Estimates, from a fitted model

# ML-estimated bandgap [electronvolts]; ML-estimated Debye θ [kelvin]; ML-estimated Young modulus [GPa]; ML-estimated formation enthalpy [eV/at.]
Sn0.1Ge0.9S is 1.51 259 47.6 -0.35
HgSrSe2 is 1.62 175 48.3 -1.25
Na0.02Li0.98H2ClO is 7.33 392 38.4 -1.49
ZnSnBiSe4 is 0.95 184 45.4 -0.49
CuInSe1.91Te0.09 is 0.98 223 58 -0.51
Si2PH18C6NF2 is 6.31 254 10.6 -0.41
SrB2S3.9O0.1 (space group R-3) is 3.53 255 33.9 -1.11
Bi3Pb10I3O13 is 2.40 159 44.0 -1.14
Mg4KB3O9 is 5.82 605 128 -2.89
LiFeP0.8As0.2 is 0.27 402 110 -0.63
Cr1.4In0.6CuSe4 is 0.63 231 70 -0.60
Tl3AsO3 is 2.22 139 23.1 -1.00
ZnYbAsO is 1.28 268 99 -1.81
Cs3Bi1.4Sb0.6Br9 is 2.44 124 18.3 -1.33
Ni2La2CaO6 is 2.69 405 170 -2.76
Li2BaSiS4 is 4.22 315 57 -1.64
Tl2SrAs2S6 is 2.02 179 32.1 -0.62
Bi0.86Dy0.14VO4 is 2.67 318 91 -2.11
Ge0.8Sn0.2O2 is 4.28 661 306 -1.96
CdSr2SeO6 (space group I4/m) is 3.64 380 122 -2.11
GdY2O4Cl is 5.30 374 122 -3.71
BiVTe2O8 is 2.40 294 85 -1.52
Ba2CuO3 is 1.35 334 116 -2.25
Eu0.8Ba0.2Ga2Se4 is 2.26 208 51 -1.26
K2Cr2O8Sb is 1.54 295 43.7 -1.99
SrSiOSe2 is 3.88 234 44.8 -2.01
AsOI is 2.54 161 29.8 -0.77
Al2GaSe3 is 2.44 221 42.6 -0.97
Ca3As0.6P1.4O8 is 5.98 516 111 -3.07
sodium iron(III) sulfate (NaFe(SO4)2) (space group P2/c) is 2.48 427 74 -1.72
Gd0.42Sc1.58S3 (space group Cmcm) is 1.74 363 102 -2.21
BiAgOS0.25Se0.75 is 1.05 214 71 -0.69